According to ML-DFT (r2SCAN), La20.4Te14.5Y2.2O62.9 glass (remark: a learned potential made the glass) has a formation energy of -2.63 eV/atom.
At the ML-DFT (r2SCAN) level, Al17.8Si14.6Sr7.1O55.7N4.8 glass (remark: a learned potential made the glass) shows a formation energy of -2.95 eV/atom.
According to ML-DFT (r2SCAN), Si24Sr11Mg3O62 glass (remark: a learned potential made the glass) has a formation energy of -3.06 eV/atom.
At the ML-DFT (r2SCAN) level, amorphous La45Ti37S18 oxide (remark: a learned potential made the glass) shows a formation energy of -3.20 eV/atom.
At the ML-DFT (r2SCAN) level, Al26.4Si8.8La3.1O61.8 glass (remark: a learned potential made the glass) shows a formation energy of -3.14 eV/atom.
According to ML-r²SCAN+D3, gallium-germanium-selenium-sulfur glass (5 at.% Ga, 29 at.% Ge, 50 at.% Se and 16 at.% S) (remark: a learned potential made the glass) has a formation energy of -0.24 eV/atom.
According to ML-DFT (r2SCAN), Y26.9Mg10.8Si3.7O58.6 glass (remark: a learned potential made the glass) has a formation energy of -3.40 eV/atom.
At the ML-r²SCAN+D3 level, amorphous S17Sb18As13Te36Se16 (remark: a learned potential made the glass) shows a formation energy of -0.03 eV/atom.
At the ML-r²SCAN+D3 level, silicon-antimony-selenium-sulfur glass (5 at.% Si, 20 at.% Sb, 71 at.% Se and 4 at.% S) (remark: a learned potential made the glass) shows a formation energy of -0.10 eV/atom.
According to ML-DFT (r2SCAN), Si16.8Y12.8Al9.2Ti1.2O42N18 glass (remark: a learned potential made the glass) has a formation energy of -2.67 eV/atom.
According to ML-DFT (r2SCAN), amorphous Se61Ta26Sc13 oxynitride with 30% N (remark: a learned potential made the glass) has a formation energy of -1.76 eV/atom.
At the ML-DFT (r2SCAN) level, Al36.6Mg8.6O37.2N17.5 glass (remark: a learned potential made the glass) shows a formation energy of -2.40 eV/atom.
According to ML-r²SCAN+D3, germanium-antimony-tellurium-selenium glass (10 at.% Ge, 52 at.% Sb, 17 at.% Te and 21 at.% Se) (remark: a learned potential made the glass) has a formation energy of -0.02 eV/atom.
According to ML-DFT (r2SCAN), amorphous Sb oxide (remark: a learned potential made the glass) has a formation energy of -1.75 eV/atom.
According to ML-DFT (r2SCAN), amorphous Si87Y13 oxide (remark: a learned potential made the glass) has a formation energy of -3.01 eV/atom.
According to ML-r²SCAN+D3, germanium-selenium glass (13 at.% Ge and 87 at.% Se) (remark: a learned potential made the glass) has a formation energy of -0.02 eV/atom.
At the ML-DFT (r2SCAN) level, (Sc0.62Y0.38)2O3 glass (remark: a learned potential made the glass) shows a formation energy of -3.47 eV/atom.
At the ML-r²SCAN+D3 level, gallium-antimony-selenium glass (6 at.% Ga, 13 at.% Sb and 81 at.% Se) (remark: a learned potential made the glass) shows a formation energy of -0.07 eV/atom.
At the ML-r²SCAN+D3 level, amorphous Sb48Ga8Se37S7 (remark: a learned potential made the glass) shows a formation energy of -0.18 eV/atom.
At the ML-DFT (r2SCAN) level, Al20Sr12.8Sc9.8O57.4 glass (remark: a learned potential made the glass) shows a formation energy of -3.28 eV/atom.
According to ML-r²SCAN+D3, germanium-arsenic-tellurium glass (9 at.% Ge, 33 at.% As and 58 at.% Te) (remark: a learned potential made the glass) has a formation energy of 0.10 eV/atom.
At the ML-DFT (r2SCAN) level, Si16Ta8.7Al8.7O66.7 glass (remark: a learned potential made the glass) shows a formation energy of -2.96 eV/atom.
At the ML-DFT (r2SCAN) level, Si19.5Ti15.7Y2.2O40N22.5 glass (remark: a learned potential made the glass) shows a formation energy of -2.27 eV/atom.
At the ML-DFT (r2SCAN) level, Si19.2Al9.4Y7.6O63.8 glass (remark: a learned potential made the glass) shows a formation energy of -3.15 eV/atom.